CaGa2Au2 in I4/mmm | ML-r2SCAN meta-GGA | luminous transmittance of a 10 nm thick film 30.7 %
Mg2Ni3Pt in R-3m | ML-r2SCAN meta-GGA | ρλ along the most favorable axis 9.3 ×10⁻¹⁶ Ω m²
Cu5RuZn4 in P4/mmm, No. 123 | ML-r2SCAN meta-GGA | ratio of absorption cross-section to particle volume for a small sphere suspended in water at wavelengths of 700 to 1350 nm 2.90 μm²/μm³
TiN(001) deposited on ZrO2(110) (polar orthorhombic hafnia type) | ML-r2SCAN+rVV10 (remark: this method failed a lab check) | adhesion energy Wad (capped at twice the metal's surface energy) 1.56 J/m²
In2Si2AgAu3Se6S2 in Pmn2_1, No. 31 | ML-r2SCAN+rVV10 and r2SCAN | maximum e31,f of a clamped film 0.273 C/m2
NpHSe2 in R3m | ML-r2SCAN+rVV10 | electron effective mass in the ab plane 4.4 mₑ
GdNiNb in P63/mmc | ML-r2SCAN meta-GGA | ratio of absorption cross-section to particle volume for a small sphere suspended in water at wavelengths of 700 to 1350 nm 4.38 μm²/μm³
Li9Sc6Mn9CrBi8 in Pmm2, No. 25 | ML-r2SCAN meta-GGA | mass density 6.56 g cm⁻³
Sr2HfTiN4 in P21 | ML-r2SCAN meta-GGA | vibrational free energy at 600 K -72 meV atom⁻¹
C8H4ClN2OTl in P21/c | ML-r2SCAN+rVV10 | gap to the next-higher conduction band 0.00 eV
YMg11CrPdAu3 in P2, No. 3 | ML-r2SCAN meta-GGA | Im ε_inter at ħω = 0.75 eV 74
CaRh5 in Cmmm, No. 65 | ML-r2SCAN meta-GGA | electronic density of states at the Fermi level N(EF) 1.17 per eV per atom